# Learned estimates of DFT results for materials that may not exist

| Crystal | Theory | Remark | Conduction band lineup (second layer measured from the first layer) [eV] |
|---|---|---|---|
| SrHfO3/SrHfxTi1−xO3 (x = 0.5) grown on Sr0.5Pb0.5Hf0.5Sn0.5O3(001) | an ML model of a dielectric-dependent hybrid with spin–orbit coupling | this method failed a lab check | -1.50 |
| β-Al0.25In0.25Ga1.5O3/β-(ScxIn1−x)2O3 (x = 0.75) grown on β-Al0.75Ga1.25O3(−201) | an ML model of a dielectric-dependent hybrid with spin–orbit coupling | this method failed a lab check | 1.22 |
| β-(AlxGa1−x)2O3 (x = 0.125)/β-Al0.75In0.5Ga0.75O3 grown on β-Al1.25Ga0.75O3(010) | an ML model of a dielectric-dependent hybrid with spin–orbit coupling | this method failed a lab check | -0.42 |
| LaAl0.5Y0.5O3/AgTa0.25Nb0.75O3 on SrZr0.5Sn0.5O3(001) | an ML model of a dielectric-dependent hybrid with spin–orbit coupling | this method failed a lab check | -3.45 |
| β-Al0.25In0.5Ga1.25O3/β-AlGaO3 grown on β-Al0.25Ga1.75O3(010) | an ML model of a dielectric-dependent hybrid with spin–orbit coupling | this method failed a lab check | 1.45 |
| PbTiO3/LaxY1−xScO3 (x = 0.5) grown on Ba0.5Sr0.5Sn0.25Ge0.75O3(001) | an ML model of a dielectric-dependent hybrid with spin–orbit coupling | this method failed a lab check | 2.83 |
| NaxAg1−xNbO3 (x = 0.5)/CaZrO3 grown on KTa0.5Sb0.5O3(001) | an ML model of a dielectric-dependent hybrid with spin–orbit coupling | this method failed a lab check | 2.51 |
| Ca0.5Pb0.5SnO3/KTaO3 on BaSnO3(001) | an ML model of a dielectric-dependent hybrid with spin–orbit coupling | this method failed a lab check | -0.05 |
| β-Ga2O3/β-Al0.75In0.5Ga0.75O3 grown on β-Al0.75In0.25GaO3(−201) | an ML model of a dielectric-dependent hybrid with spin–orbit coupling | this method failed a lab check | 0.24 |
| NaTaO3/LaGaO3 grown on SrTiO3(001) | an ML model of a dielectric-dependent hybrid with spin–orbit coupling | this method failed a lab check | 1.57 |
| Y0.5Bi0.5Sc0.75Lu0.25O3/PbHfO3 on AgTaO3(001) | an ML model of a dielectric-dependent hybrid with spin–orbit coupling | this method failed a lab check | -1.24 |
| β-Al1.25In0.5Ga0.25O3/β-Al0.5In0.5GaO3 on β-Al0.25Ga1.75O3(−201) | an ML model of a dielectric-dependent hybrid with spin–orbit coupling | this method failed a lab check | -0.52 |
| β-(AlxGa1−x)2O3 (x = 0.625)/β-Ga2O3 grown on β-Ga2O3(−201) | an ML model of a dielectric-dependent hybrid with spin–orbit coupling | this method failed a lab check | -1.04 |
| BiAlxSc1−xO3 (x = 0.25)/SrxPb1−xTiO3 (x = 0.5) grown on K0.5Na0.5TaO3(001) | an ML model of a dielectric-dependent hybrid with spin–orbit coupling | this method failed a lab check | -0.67 |
| PbSnO3/Ba0.5Pb0.5TiO3 on LaScO3(001) | an ML model of a dielectric-dependent hybrid with spin–orbit coupling | this method failed a lab check | -0.26 |
| NaSbO3/CaSnO3 grown on AgSbO3(001) | an ML model of a dielectric-dependent hybrid with spin–orbit coupling | this method failed a lab check | 1.77 |